Predictions of a model fitted to DFT for real and hypothetical materials (not calculations).

[an ML model of a learned potential] a-Si0.73Y0.27O1.16N0.47: dens. = 3.36 g/cm^3
[an ML model of a learned potential] amorphous As65Y32Mg3 oxide: dens. = 4.17 g/cm^3
[an ML model of a learned potential] a-Al2O3-SiO2-Y2O3-Sc2O3 (molar ratio 36.6:37.4:17.1:8.9): dens. = 3.40 g/cm^3
[an ML model of a learned potential] a-S88Al12: dens. = 1.99 g/cm^3
[an ML model of a learned potential] a-Se73Si27: dens. = 3.20 g/cm^3
[an ML model of a learned potential] a-Si0.73Ta0.27O1.95N0.12: dens. = 3.58 g/cm^3
[an ML model of a learned potential] amorphous Ga28Si31Se41: dens. = 4.08 g/cm^3
[an ML model of a learned potential] a-Te56Ge31Se13: dens. = 5.09 g/cm^3
[an ML model of a learned potential] a-Al2O3-SiO2-La2O3 (molar ratio 31.2:61.1:7.6): dens. = 2.99 g/cm^3
[an ML model of a learned potential] a-Al0.39Te0.35Ba0.26O1.12N0.28: dens. = 4.23 g/cm^3
[an ML model of a learned potential] a-Si0.57Sc0.43O1.03N0.51: dens. = 3.14 g/cm^3
[an ML model of a learned potential] a-S50Ge43Sb7: dens. = 3.66 g/cm^3
[an ML model of a learned potential] a-Si0.56Al0.32Y0.12O1.27N0.34: dens. = 2.99 g/cm^3
[an ML model of a learned potential] a-SiO2-Y2O3-La2O3 (molar ratio 64.9:19.6:15.5): dens. = 4.25 g/cm^3
[an ML model of a learned potential] a-Se70Ge24As6: dens. = 3.93 g/cm^3
[an ML model of a learned potential] a-SiO2-Y2O3-Sc2O3-Al2O3 (molar ratio 51.9:22.2:14.1:11.9): dens. = 3.63 g/cm^3